Surrogate-model predictions

| Crystal | Functional | Remark | Work of separation [J/m²] |
|---|---|---|---|
| Au(100)/AlB2-type YSi₂(112̄0) interface | estimated r²SCAN+rVV10 | - | 2.21 |
| Cs(111)/YNi₂(111) interface | estimated r²SCAN+rVV10 | - | 0.79 |
| MoP₂(010)/CrB(111) interface | estimated r²SCAN+rVV10 | - | 2.3 |
| Pd₂Si(0001) (Fe2P type)/Pb(111) interface | estimated r²SCAN+rVV10 | this method has passed no lab check, and failed one on pairs that react | 1.75 |